These calculated values have been blurred a little, so none is exact

Formula & Space group & Case & Functional & Remark & Result \\
\hline
diamond-cubic Ge & - & complex of substitutional N on the Ge site and interstitial O at nearest-neighbour separation & approximate HSE06 & - & energy lowering upon pairing, N_Ge(0) + O_i(0) → N_Ge–O_i(0) 1.29 eV \\
HfO2 & Pca21 & F_O-Y_Hf pair & approximate HSE06 & - & neutral binding energy 4.92 eV \\
4H-SiC & P63mc & C_Si substitutional defect and interstitial F side by side & approximate HSE06 & C_Si–F_i can rearrange into a lower defect & fixed-charge binding energy for C_Si(0) + F_i(-1) → C_Si–F_i(-1) -0.08 eV \\
α-GaN & - & nearest-neighbour configuration of the Si_Ga substitutional defect and a single Si atom replacing Ga & approximate HSE06 & - & binding energy for Si_Ga(+1) + Si_Ga(+1) → Si_Ga–Si_Ga(+2) -0.78 eV \\
bixbyite In2O3 & - & Mo on the In sublattice directly beside C on the O sublattice & approximate HSE06 & the host may rearrange around C_O–Mo_In(+8); C_O–Mo_In(+8) may not be converged; C_O(+5) may not be converged; a level of C_O–Mo_In may be missing & energy lowering upon pairing, C_O(+5) + Mo_In(+3) → C_O–Mo_In(+8) -4.16 eV \\
bulk 2H-MoS2 & - & N_S-P_S pair & approximate HSE06 & N_S–P_S(-2) has its parts in two layers & binding energy when E_F lies at mid-gap -0.34 eV \\
zinc-blende GaAs & - & Zn-on-Ga substitution next to the Zn-on-Ga substitution & approximate HSE06 & - & charge-neutral pair binding energy 0.44 eV \\
wurtzite BeO & P63mc & vacancy on the Be sublattice next to the Li-on-Be substitution & approximate HSE06 & Li_Be–v_Be can rearrange into a lower defect & neutral-state association energy 1.28 eV \\
α-Al2O3 & R-3c & F occupying one O site with a single H interstitial as its nearest neighbour & approximate HSE06 & - & E_B (neutral) 4.22 eV \\
α-quartz SiO2 & - & nearest-neighbour configuration of one Mg atom in place of a host Si atom and an empty O lattice site & approximate HSE06 & - & fixed-charge binding energy (q = -1) 2.83 eV \\
wurtzite AlN & P63mc & Ge on Al's site next to a vacancy of N & approximate HSE06 & - & reaction energy gain for Ge_Al(+1) + v_N(0) → Ge_Al–v_N(+1) 0.9 eV \\
silicon & - & nearest-neighbor pair of a C atom occupying a Si site and Au substituting for Si & approximate HSE06 & - & binding energy associated with Au_Si(0) + C_Si(0) → Au_Si–C_Si(0) 0.61 eV \\
diamond & - & first-neighbour pair formed by substitutional S on the C site and As at a site normally held by C & approximate HSE06 & As_C–S_C(0) has rearranged away from the named sites; the host may rearrange around As_C–S_C(0) & binding energy with pair and constituents neutral 2.93 eV \\
baddeleyite (ZrO2) & - & Ge on Zr's site next to Ti on Zr's site & approximate HSE06 & - & pair binding energy for a Fermi level at mid-gap -0.04 eV \\
rock-salt MgO & - & Ti_Mg-V_Mg complex & approximate HSE06 & - & energy lowering upon pairing, Ti_Mg(+1) + v_Mg(-2) → Ti_Mg–v_Mg(-1) 0.79 eV \\
zinc-blende GaP & - & nearest-neighbor pair of a tellurium atom occupying a phosphorus site and sulfur replacing a phosphorus atom & approximate HSE06 & - & stabilization energy of the pair in S_P(+1) + Te_P(+1) → S_P–Te_P(+2) -0.23 eV \\